Calculated results with some random noise added

{"formula": "monoclinic hafnia", "case": "Mg-on-Hf substitution neighboring a Sc-on-Hf substitution (Mg_Hf–Sc_Hf)", "xc": "approximate HSE", "remark": "the host may rearrange around Mg_Hf–Sc_Hf(+1); the host may rearrange around Mg_Hf(+1)", "pair binding energy (isolated defects minus complex) for Mg_Hf• + Sc_Hf× ⇌ (Mg_Hf-Sc_Hf)• [eV]": 0.05}
{"formula": "4H-silicon carbide", "case": "Si on the C site neighboring N in an interstitial position (Si_C–N_i)", "xc": "approximate HSE", "remark": "Si_C–N_i(+3) can rearrange into a lower defect; Si_C–N_i can rearrange into a lower defect", "charge-state transition level (3+/1+) referenced to the VBM [eV]": 1.03}
{"formula": "baddeleyite (zirconium dioxide)", "case": "Ge-on-Zr substitution neighboring a Ti-on-Zr substitution (Ge_Zr–Ti_Zr)", "xc": "approximate HSE", "pair binding energy (isolated defects minus complex) for Ge_Zr′′ + Ti_Zr′ ⇌ (Ge_Zr-Ti_Zr)′′′ [eV]": 0.15}
{"formula": "diamond cubic Si", "sg": "Fd-3m", "case": "Sn on Si's site next to Te on Si's site", "xc": "approximate HSE", "pair binding energy (isolated defects minus complex) for Sn_Si× + Te_Si•• ⇌ (Sn_Si-Te_Si)•• [eV]": -0.09}
{"formula": "wurtzite gallium(III) nitride", "sg": "P6_3mc, no. 186", "case": "As-on-N substitution neighboring a Zn-on-Ga substitution (As_N–Zn_Ga)", "xc": "approximate HSE", "remark": "As_N–Zn_Ga can rearrange into a lower defect", "pair binding energy (isolated defects minus complex) for As_N• + Zn_Ga× ⇌ (As_N-Zn_Ga)• [eV]": 1.33}
{"formula": "α-aluminum oxide", "sg": "R-3c, no. 167", "case": "Y-on-Al substitution neighboring a Zr-on-Al substitution (Y_Al–Zr_Al)", "xc": "approximate HSE", "remark": "some electrons of Y_Al–Zr_Al(-2) may be the host's own", "charge-state transition level (1−/2−) referenced to the VBM [eV]": 7.74}
{"formula": "monoclinic HZO (HfZrO4)", "sg": "Pc, no. 7", "case": "Si-on-Hf substitution neighboring a vacant O site (Si_Hf–Va_O), an ordered alloy", "xc": "approximate HSE", "pair binding energy (isolated defects minus complex) for Si_Hf× + Va_O•• ⇌ (Si_Hf-Va_O)•• [eV]": 1.36}